Estimates, from a fitted model

# ML-estimated stiffness coefficient C44 [GPa]; ML-estimated formation energy [eV per atom]; ML-estimated hardness [GPa]
Mo0.96Ge0.04 is 110, -0.03, 3.75
Re₁₄Nb₆Gd₃ is 80, -0.18, 7.9
K3I5Br2 is 3.9, -1.12, 0.396
Cu0.95Ir0.05 is 70, 0.02, 3.42
MnAs₂ is 45, -0.27, 4.86
Al₈V₄Nd is 80, -0.31, 5.6
Co₀.₉₈Mn₀.₀₂H₂O₂ is 28, -1.13, 3.21